# Predictions of a model fitted to DFT for known or invented materials

Within ML-r²SCAN+U, a (110)-oriented VAu2NaN6 surface in C2/c (from the bulk band edges) is found to have a VBM depth below vacuum of 5.15 eV.